ML-HSE06 + spin-orbit coupling gives the AlP₀.₂₅Sb₀.₇₅/Hg₀.₅Cd₀.₅Se interface on GaSb(110) (remark: this method failed a lab check) an E_v(AlP₀.₂₅Sb₀.₇₅) - E_v(Hg₀.₅Cd₀.₅Se) of 0.63 eV.

ML-HSE06 + spin-orbit coupling gives the Al₀.₂₅Ga₀.₇₅N/In₀.₃₇₅Al₀.₅Ga₀.₁₂₅N interface on ZnO(0001) (remark: this method failed a lab check) an E_v(Al₀.₂₅Ga₀.₇₅N) - E_v(In₀.₃₇₅Al₀.₅Ga₀.₁₂₅N) of -0.18 eV.

ML-HSE06 + spin-orbit coupling predicts that the In₀.₁₈₇₅Ga₀.₈₁₂₅As/In₀.₁₂₅Al₀.₆₈₇₅Ga₀.₁₈₇₅As₀.₃₇₅P₀.₆₂₅ interface on GaAs(001) (remark: this method failed a lab check) has an E_v(In₀.₁₈₇₅Ga₀.₈₁₂₅As) - E_v(In₀.₁₂₅Al₀.₆₈₇₅Ga₀.₁₈₇₅As₀.₃₇₅P₀.₆₂₅) of 0.69 eV.

ML-HSE06 + spin-orbit coupling gives In0.4375Al0.5Ga0.0625P/In0.0625Al0.1875Ga0.75P on GaAs(001) (remark: this method failed a lab check) an E_v(In₀.₄₃₇₅Al₀.₅Ga₀.₀₆₂₅P) - E_v(In₀.₀₆₂₅Al₀.₁₈₇₅Ga₀.₇₅P) of -0.34 eV.

ML-HSE06 + spin-orbit coupling gives the GaAs₀.₁₈₇₅Sb₀.₈₁₂₅/AlAs interface on GaAs(001) (remark: this method failed a lab check) an E_v(GaAs₀.₁₈₇₅Sb₀.₈₁₂₅) - E_v(AlAs) of 1.60 eV.

ML-HSE06 + spin-orbit coupling predicts that the In₀.₅Ga₀.₅P/In₀.₆₈₇₅Al₀.₃₁₂₅P interface on In₀.₅Al₀.₅As₀.₃₁₂₅P₀.₆₈₇₅(110) (remark: this method failed a lab check) has an E_v(In₀.₅Ga₀.₅P) - E_v(In₀.₆₈₇₅Al₀.₃₁₂₅P) of 0.17 eV.

ML-HSE06 + spin-orbit coupling gives GaAs/In0.625Al0.375P on Al0.125Ga0.875As(001) (remark: this method failed a lab check) an E_v(GaAs) - E_v(In₀.₆₂₅Al₀.₃₇₅P) of 0.61 eV.

ML-HSE06 + spin-orbit coupling predicts that the In₀.₅Ga₀.₅As/In₀.₁₂₅Al₀.₈₇₅As interface on GaSb(001) (remark: this method failed a lab check) has an E_v(In₀.₅Ga₀.₅As) - E_v(In₀.₁₂₅Al₀.₈₇₅As) of 0.31 eV.

ML-HSE06 + spin-orbit coupling gives the Ge/Si₀.₉₃₇₅Sn₀.₀₆₂₅ interface on Si₀.₇₈₁₂₅Ge₀.₂₁₈₇₅(001) (remark: this method failed a lab check) an E_v(Ge) - E_v(Si₀.₉₃₇₅Sn₀.₀₆₂₅) of 0.80 eV.

ML-HSE06 + spin-orbit coupling gives the In₀.₄₃₇₅Ga₀.₅₆₂₅P/AlAs₀.₃₇₅P₀.₆₂₅ interface on GaAs(110) (remark: this method failed a lab check) an E_v(In₀.₄₃₇₅Ga₀.₅₆₂₅P) - E_v(AlAs₀.₃₇₅P₀.₆₂₅) of 0.29 eV.

ML-HSE06 + spin-orbit coupling gives the MgS₀.₅Se₀.₄₃₇₅Te₀.₀₆₂₅/In₀.₂₅Ga₀.₇₅P interface on GaAs₀.₈₇₅Sb₀.₁₂₅(001) (remark: this method failed a lab check) an E_v(MgS₀.₅Se₀.₄₃₇₅Te₀.₀₆₂₅) - E_v(In₀.₂₅Ga₀.₇₅P) of -1.19 eV.

ML-HSE06 + spin-orbit coupling predicts that the Si₀.₂₅Ge₀.₇₁₈₇₅Sn₀.₀₃₁₂₅/Ge interface on Ge(110) (remark: this method failed a lab check) has an E_v(Si₀.₂₅Ge₀.₇₁₈₇₅Sn₀.₀₃₁₂₅) - E_v(Ge) of -0.14 eV.

ML-HSE06 + spin-orbit coupling gives the InAs/GaAs interface on GaSb(110) (remark: this method failed a lab check) an E_v(InAs) - E_v(GaAs) of -0.27 eV.

ML-HSE06 + spin-orbit coupling predicts that the AlAs₀.₃₁₂₅P₀.₆₈₇₅/Al₀.₈₇₅Ga₀.₁₂₅As₀.₀₆₂₅P₀.₉₃₇₅ interface on GaP(110) (remark: this method failed a lab check) has an E_v(AlAs₀.₃₁₂₅P₀.₆₈₇₅) - E_v(Al₀.₈₇₅Ga₀.₁₂₅As₀.₀₆₂₅P₀.₉₃₇₅) of 0.16 eV.

ML-HSE06 + spin-orbit coupling gives the Zn₀.₇₅Cd₀.₂₅Se₀.₄₃₇₅Te₀.₅₆₂₅/In₀.₅Al₀.₅As₀.₇₅P₀.₂₅ interface on GaAs(001) (remark: this method failed a lab check) an E_v(Zn₀.₇₅Cd₀.₂₅Se₀.₄₃₇₅Te₀.₅₆₂₅) - E_v(In₀.₅Al₀.₅As₀.₇₅P₀.₂₅) of 0.22 eV.

ML-HSE06 + spin-orbit coupling gives In0.25Ga0.75As0.4375P0.5625/InP on In0.375Al0.625As(001) (remark: this method failed a lab check) an E_v(In₀.₂₅Ga₀.₇₅As₀.₄₃₇₅P₀.₅₆₂₅) - E_v(InP) of 0.32 eV.

ML-HSE06 + spin-orbit coupling predicts that the In₀.₅Al₀.₁₂₅Ga₀.₃₇₅As/Si₀.₅₉₃₇₅Ge₀.₄₀₆₂₅ interface on Ge(110) (remark: this method failed a lab check) has an E_v(In₀.₅Al₀.₁₂₅Ga₀.₃₇₅As) - E_v(Si₀.₅₉₃₇₅Ge₀.₄₀₆₂₅) of -0.01 eV.

ML-HSE06 + spin-orbit coupling gives the GaAs/GaP interface on GaAs(001) (remark: this method failed a lab check) an E_v(GaAs) - E_v(GaP) of 0.28 eV.

ML-HSE06 + spin-orbit coupling predicts that the In₀.₈₇₅Ga₀.₁₂₅As/In₀.₅₆₂₅Al₀.₃₁₂₅Ga₀.₁₂₅P interface on InP(001) (remark: this method failed a lab check) has an E_v(In₀.₈₇₅Ga₀.₁₂₅As) - E_v(In₀.₅₆₂₅Al₀.₃₁₂₅Ga₀.₁₂₅P) of 0.55 eV.

ML-HSE06 + spin-orbit coupling gives GaAs/ZnS0.875Se0.125 on GaP(110) (remark: this method failed a lab check) an E_v(GaAs) - E_v(ZnS₀.₈₇₅Se₀.₁₂₅) of 1.72 eV.

ML-HSE06 + spin-orbit coupling predicts that the Al/Si₀.₈₇₅Ge₀.₁₂₅ interface on Si₀.₄₃₇₅Ge₀.₅₆₂₅(001) (remark: this method failed a lab check) has an E_v(Al) - E_v(Si₀.₈₇₅Ge₀.₁₂₅) of -0.27 eV.

ML-HSE06 + spin-orbit coupling predicts that the GaP₀.₉₃₇₅Sb₀.₀₆₂₅/Al₀.₆₂₅Ga₀.₃₇₅As₀.₈₁₂₅P₀.₁₈₇₅ interface on AlAs₀.₆₈₇₅P₀.₃₁₂₅(001) (remark: this method failed a lab check) has an E_v(GaP₀.₉₃₇₅Sb₀.₀₆₂₅) - E_v(Al₀.₆₂₅Ga₀.₃₇₅As₀.₈₁₂₅P₀.₁₈₇₅) of 0.23 eV.

ML-HSE06 + spin-orbit coupling predicts that the GaAs/In₀.₃₁₂₅Al₀.₂₅Ga₀.₄₃₇₅P interface on AlAs₀.₈₇₅P₀.₁₂₅(001) (remark: this method failed a lab check) has an E_v(GaAs) - E_v(In₀.₃₁₂₅Al₀.₂₅Ga₀.₄₃₇₅P) of 0.58 eV.

ML-HSE06 + spin-orbit coupling predicts that the In₀.₃₁₂₅Ga₀.₆₈₇₅As₀.₈₁₂₅Sb₀.₁₈₇₅/In₀.₅₆₂₅Al₀.₄₃₇₅As interface on GaSb(001) (remark: this method failed a lab check) has an E_v(In₀.₃₁₂₅Ga₀.₆₈₇₅As₀.₈₁₂₅Sb₀.₁₈₇₅) - E_v(In₀.₅₆₂₅Al₀.₄₃₇₅As) of 0.43 eV.

ML-HSE06 + spin-orbit coupling gives the GaAs/In₀.₅Al₀.₁₈₇₅Ga₀.₃₁₂₅P interface on GaSb(001) (remark: this method failed a lab check) an E_v(GaAs) - E_v(In₀.₅Al₀.₁₈₇₅Ga₀.₃₁₂₅P) of 0.48 eV.

ML-HSE06 + spin-orbit coupling predicts that the Al₀.₁₂₅Ga₀.₈₇₅As/AlP interface on GaAs(001) (remark: this method failed a lab check) has an E_v(Al₀.₁₂₅Ga₀.₈₇₅As) - E_v(AlP) of 0.86 eV.

ML-HSE06 + spin-orbit coupling gives the Al₀.₉₃₇₅Ga₀.₀₆₂₅As₀.₁₈₇₅Sb₀.₈₁₂₅/InAs interface on GaAs(001) (remark: this method failed a lab check) an E_v(Al₀.₉₃₇₅Ga₀.₀₆₂₅As₀.₁₈₇₅Sb₀.₈₁₂₅) - E_v(InAs) of 0.26 eV.

ML-HSE06 + spin-orbit coupling gives the Si₀.₂₅Ge₀.₇₅/Zn₀.₁₂₅Mg₀.₈₇₅S interface on GaAs(110) (remark: this method failed a lab check) an E_v(Si₀.₂₅Ge₀.₇₅) - E_v(Zn₀.₁₂₅Mg₀.₈₇₅S) of 2.53 eV.

ML-HSE06 + spin-orbit coupling predicts that the GaAs₀.₃₁₂₅P₀.₆₈₇₅/GaP interface on Al₀.₁₈₇₅Ga₀.₈₁₂₅P(001) (remark: this method failed a lab check) has an E_v(GaAs₀.₃₁₂₅P₀.₆₈₇₅) - E_v(GaP) of 0.27 eV.

ML-HSE06 + spin-orbit coupling gives the In₀.₃₇₅Ga₀.₆₂₅As₀.₈₇₅Sb₀.₁₂₅/Al₀.₇₅Ga₀.₂₅As₀.₅P₀.₅ interface on Ge(110) (remark: this method failed a lab check) an E_v(In₀.₃₇₅Ga₀.₆₂₅As₀.₈₇₅Sb₀.₁₂₅) - E_v(Al₀.₇₅Ga₀.₂₅As₀.₅P₀.₅) of 1.01 eV.

ML-HSE06 + spin-orbit coupling predicts that the In₀.₂₅Ga₀.₇₅Sb/In₀.₄₃₇₅Ga₀.₅₆₂₅Sb interface on In₀.₁₂₅Al₀.₈₇₅Sb(001) (remark: this method failed a lab check) has an E_v(In₀.₂₅Ga₀.₇₅Sb) - E_v(In₀.₄₃₇₅Ga₀.₅₆₂₅Sb) of -0.05 eV.

ML-HSE06 + spin-orbit coupling predicts that the Zn₀.₄₃₇₅Cd₀.₅₆₂₅Se/Hg₀.₂₅Mg₀.₇₅Se interface on Hg₀.₂₅Mg₀.₇₅Se(001) (remark: this method failed a lab check) has an E_v(Zn₀.₄₃₇₅Cd₀.₅₆₂₅Se) - E_v(Hg₀.₂₅Mg₀.₇₅Se) of 0.34 eV.